ML estimates for possibly hypothetical materials

KCl(100) contacted by ErAs(100) | ML-r²SCAN+rVV10 with HSE06 band edges (remark: this method failed a lab check; 4f levels left out) | n-type Schottky barrier height: 1.94 eV
Tl2Pb3I8 (space group C2/m) | ML-r²SCAN+rVV10 | m_h*: 1.06 mₑ
Sr2CdSe3 (space group Cc) | ML-r²SCAN and r²SCAN+rVV10 | high-frequency relative permittivity: 4.97
BaV7Ga11O35 (space group P4_2/mmc), Zn replacing Ga | an ML model of the study of a defect (r²SCAN, against HSE06's band edges) (remark: further charges may be stable) | E_f(defect) at E_F = (E_V + E_C)/2 for the most favorable chemical potentials: 0.71 eV
Ca6Ti9Ni3Bi3N13 (space group C2) | ML-r2SCAN | heat of formation: -1.40 eV/atom
crystalline Ti3Mg on amorphous HfSiO4 | ML-r2SCAN (remark: a learned potential made the glass; this method failed a lab check) | Φ_m,eff: 3.83 eV
C4H3N5 (space group P2_1/c) | ML-r²SCAN+rVV10 | isotopically pure average lattice thermal conductivity at room temperature (r2SCAN, BTE): 2.28 W/m-K
BiCdSe2Br (space group P1) | ML-r²SCAN+rVV10 (remark: without LO-TO splitting) | ω_max(Γ): 201 1/cm